Surrogate-model predictions

## Pnma strontium zirconate (010) on top of P42/nmc zinc phosphide (001)
surrogate r²SCAN+rVV10 results
interface separation energy: 1.1 J m-2

## I4/mcm cobalt distannide (101) on top of Pnnm iron diphosphide (010)
surrogate r²SCAN+rVV10 results
remark: this method failed a lab check: work of separation
interface separation energy: 2 J m-2

## P-62m tantalum nitride (10-10) on top of P63/mmc V2GaC(0001)
surrogate r²SCAN+rVV10 results
interface separation energy: 5.9 J m-2

## barium(110) deposited on Sr-ended strontium zirconate (101)
surrogate r²SCAN+rVV10 results
remark: this method failed a lab check: a work of adhesion's change between two substrates
work of interfacial separation per unit area: 0.8 J m-2

## Cmcm V2B3(010) on top of P4/nmm thulium oxyiodide (001)
surrogate r²SCAN+rVV10 results
remark: this method failed a lab check: work of separation
interface separation energy: 0.9 J m-2

## Fd-3m ScNi2(111) on top of Pm-3m Pd3Sn(111)
surrogate r²SCAN+rVV10 results
interface separation energy: 3.5 J m-2

## Fm-3m aluminum(110) on top of F-43m indium arsenide (110)
surrogate r²SCAN+rVV10 results
remark: this method failed a lab check: work of separation
interface separation energy: 1 J m-2

## C2/m niobium diarsenide (001) on top of I4/mcm pentamolybdenum trisilicide (100)
surrogate r²SCAN+rVV10 results
interface separation energy: 3.9 J m-2